Estimated by a model fitted to DFT

## hexagonal PtSb(10-10) on tetragonal Pt2Si(112)
ML-predicted r2SCAN+rVV10 results
work of interfacial separation: 1.99 J m⁻²

## tetragonal Hf3Te2(001) on bcc Cr(100)
ML-predicted r2SCAN+rVV10 results
work of interfacial separation: 1.01 J m⁻²

## rhombohedral CsICl2(10-11) on cubic BP(110)
ML-predicted r2SCAN+rVV10 results
work of interfacial separation: 0.89 J m⁻²

## orthorhombic Pd2B(010) on tetragonal BaNb4O6(001)
ML-predicted r2SCAN+rVV10 results
work of interfacial separation: 1.34 J m⁻²

## cubic HfRu(110) on tetragonal Hf2Si(001)
ML-predicted r2SCAN+rVV10 results
work of interfacial separation: 4.01 J m⁻²

## cubic PtSn2(111) on full-Heusler Co2FeGa(111)
ML-predicted r2SCAN+rVV10 results
work of interfacial separation: 2.8 J m⁻²

## orthorhombic SrCaGe(100) on cubic InAs(110)
ML-predicted r2SCAN+rVV10 results
work of interfacial separation: 0.87 J m⁻²

## Pm-3m NdB6(111) on Pnma Ca2Ge(100)
ML-predicted r2SCAN+rVV10 results
remark: this method failed a lab check: work of separation
work of interfacial separation: 0.97 J m⁻²